Approximate values: calculated results with some random noise added.

The entry for the F_O–Sn_Zn pair in zinc oxide records the approximate DFT-HSE06 pair binding energy for neutral pair from neutral constituents (isolated defects minus complex) as 0.78 eV.
Q: What is the approximate DFT-HSE06 interface segregation energy with respect to a bulk-like site in Si0.5Ge0.5 for Zn substituting for Ge or Si at the Si0.5Ge0.5/Si(110) heterointerface (1.19 × 10¹⁴ atoms per square centimeter) (remark: the alloy is an ordered stand-in)? A: about -0.03 eV.
The approximate DFT-HSE06 prediction for the pair binding energy for neutral pair from neutral constituents (isolated defects minus complex) of interstitial H next to interstitial N in diamond cubic Si (Fd-3m) is about 2.4 eV.
System: N in Co at 750 K; functional: approximate DFT-r2SCAN; segregation energy at the most favorable site: -1.49 eV.
The pair binding energy for neutral pair from neutral constituents (isolated defects minus complex) for Si on La's site next to Y on La's site in hexagonal La2O3 (P-3m1), according to approximate DFT-HSE06, is about 0.2 eV.
Question: For the C_O–Si_Zr pair in monoclinic zirconia, what is the pair binding energy for neutral pair from neutral constituents (isolated defects minus complex) in approximate DFT-HSE06? Answer: 2.23 eV.
The valence band lineup (Ba3MgNb2O9 measured from MgAl2C2) that approximate r2SCAN+rVV10 with HSE06 band edges assigns to the Ba3MgNb2O9(0001)/MgAl2C2(0001) heterointerface is about -3.70 eV.
Our approximate DFT-HSE06 estimate of the metastable (+/2+) thermodynamic transition level above the valence band edge for As on N's site next to interstitial F in wurtzite GaN (P63mc) (remark: the host may rearrange around As_N–F_i(+1); As_N–F_i can rearrange into a lower defect) is about 0.5 eV.
Q: What is the approximate DFT-HSE06 pair binding energy for neutral pair from neutral constituents (isolated defects minus complex) for F on O's site next to La on Hf's site in HfSiO4 (I41/amd)? A: about 6.10 eV.
Within approximate r2SCAN (VASP, relaxed), the change in electron Schottky barrier height for a-Ti0.50Si0.50/Si (wide contact sample 6, dopant: Al_Si, plane 2, site 3, NN: 4 Si) comes to about 0.15 eV.
The approximate DFT-HSE06 value of the pair binding energy for neutral pair from neutral constituents (isolated defects minus complex) for the C_O–V_O pair in monoclinic hafnium oxide is 4.08 eV.
Modelling interstitial Si diffusion in zinc oxide (+4 charge state) with approximate DFT-r2SCAN, one finds that the upper bound for the barrier height of long-range 3-D migration is about 2.3 eV.
Approximate DFT-r2SCAN predicts the pair binding energy for (Y_Al-Zn_Al)^{0} formed from Y_Al^{0} + Zn_Al^{0} (isolated defects minus complex) for the Y_Al–Zn_Al pair in aluminum nitride to be about 0.50 eV.
The approximate DFT-HSE06 value of the pair binding energy for neutral pair from neutral constituents (isolated defects minus complex) for the Sc_Al–Ti_Al pair in aluminum nitride is 0.14 eV.
